Values estimated by a neural network for materials that may not exist.

1. monoclinic MgCu<sub>2</sub>SiSe<sub>2</sub>S<sub>2</sub> (C2): ML-DFT-r2SCAN total (electronic + ionic) dielectric constant 8.7
2. Mo2AsP3O14 (P21/c): ML-r2SCAN+U, with HSE06's ε∞ total (electronic + ionic) dielectric constant 7.9